We used a machine-learned model to estimate what the named method would give for every value below; these are not calculations or measurements. Some random noise has been added.

Evaluating the pair binding energy (neutral charge states, negative if unbound) for a single Se atom replacing C and one P atom in place of a host Si atom side by side in 4H-SiC with surrogate HSE06 gives 1.7 eV.
This section concerns the 1NN complex of Pt at a site normally held by Ge with Re on the Ge sublattice in SiGe, ordered as zinc blende (the real alloy is random), whose defect binding energy (pair and separate parts all uncharged, positive means bound) in surrogate HSE06 is about 0.6 eV.
Next is a single Ag interstitial at the junction of TaN and Si(111) (remark: an idealized interface), where surrogate r2SCAN puts the segregation energy (best interface site versus semiconductor bulk, negative values favour pile-up) at about -1.4 eV.
In surrogate HSE06, the binding energy (separated minus paired, all defects neutral) associated with the Ag interstitial trapped at an empty Y lattice site in bixbyite Y2O3 is 7.21 eV.
Property: pair binding energy (neutral charge states, negative if unbound); system: substitutional Mo paired with the Cu_i defect at nearest-neighbour distance in germanium; surrogate HSE06 value: 2.12 eV.
In surrogate HSE06, the neutral-pair binding energy associated with a pair of adjacent defects in SnO (P4/nmm) comprising the Y_Sn substitutional defect and F at a site normally held by O is 0.83 eV.
In this work, the relaxed separation energy per unit area for W(110) on rhombohedral perovskite-type LaAlO3(10-14) with 1.2e15 N atoms per square centimetre trapped beneath the film (remark: not checked against measurements) at the surrogate r2SCAN level is 0.51 J/m².
Next is the Ni(111)/scheelite-type SrMoO4(001) junction incorporating 6.0e14 atoms/cm² of C (remark: this method failed a lab check: a work of adhesion's change between two substrates), where surrogate r2SCAN+rVV10 puts the relaxed separation work at 0.8 J/m².
The surrogate r2SCAN result for the interfacial work of separation of the In(101)-on-Al-ended LiAlO2(101) (γ-LiAlO2 structure) interface carrying 1.2e15 atoms/cm² of H (remark: not checked against measurements) is 0.19 J/m².
Density functional theory with surrogate r2SCAN puts the interface segregation energy for the Ti interstitial located at the Si(001)/Sc (hcp) boundary (remark: an idealized interface) at about -1.4 eV.
Result for the nearest-neighbour pair of substitutional Al on the Ge site and an interstitial Fe atom in GeO2 (P42/mnm), surrogate HSE06 level, neutral-state binding energy: about 3.7 eV.
Within surrogate HSE06, the neutral-pair binding energy for a single Fe interstitial and the Cu_i defect side by side in germanium comes to 0.7 eV.
Result for one vanadium atom in an interstitial position next to a single Ti atom replacing Si in silicon, surrogate HSE06 level, neutral binding energy (referenced to the two isolated neutral defects, positive if pairing is favoured): 1.80 eV.
In surrogate r2SCAN, the relaxed interfacial work of separation associated with Sb(0001) on rutile-type TiO2(110) with S at 1.83 monolayer coverage where the two meet (remark: not checked against measurements) is about 0.06 J/m2.
